crystal, space group, theory, elastic constant C11 [GPa]
Al4Ca6Sc3, P-3m1, ML-r2SCAN meta-GGA, 80
FeGa2O6Si, C2/c, ML-r2SCAN+U, 244
CuHo3S7Si, P6_3, ML-r2SCAN+rVV10 and r2SCAN, 140
In3Zn2Zr3, P-62m, ML-r2SCAN meta-GGA, 167